crystal  symmetry  case  functional  E_vac − E_VBM [eV]
Ca1 Cu4 O5  No. 12  (10-1)-oriented surface  ML-r²SCAN+rVV10  4.77
In16 S31 Te8 W1  No. 8  (010)-oriented surface  ML-r2SCAN  5.42
S1 Sn1  No. 36  (010)-oriented surface  ML-r²SCAN+rVV10  4.77
hexagonal Rb2MnF6  -  (0001)-oriented surface  ML-r²SCAN+rVV10  7.45
Mg1 S1 Se2 Zn2  No. 44  (100)-oriented surface  ML-r²SCAN+rVV10  6.34
Ba2 Mn2 O5  No. 63  (001)-oriented surface  ML-r²SCAN+U+rVV10  4.18
Ba5Hf2W2O15  P-3m1  (01-12) surface  ML-r2SCAN  5.26
Ba3 Br2 H5 Sc1 Se2  No. 146  (2-1-13)-oriented surface  ML-r2SCAN  4.95
Ga4 O8 Si1  No. 12  (101)-oriented surface  ML-r2SCAN  7.81
Sr6Ti3Ge4O20  I4/mmm  (001) surface  ML-r²SCAN+rVV10  4.91
O8 Sn1 Ti3  No. 71  (010)-oriented surface  ML-r2SCAN  7.83
Al2 Hg1 Se4  No. 190  (0001)-oriented surface  ML-r²SCAN+D4  5.75
Ir1 P1 Se3  No. 34  (110)-oriented surface  ML-r²SCAN+D4  5.32
CaYAgHgO4  P2/m  (100) surface  ML-r2SCAN  5.43
Bi2 O7 W1  No. 5  (11-1)-oriented surface  ML-r²SCAN+rVV10  6.70
B1 Ge1 K1 S4  No. 4  (10-1)-oriented surface  ML-r2SCAN  5.44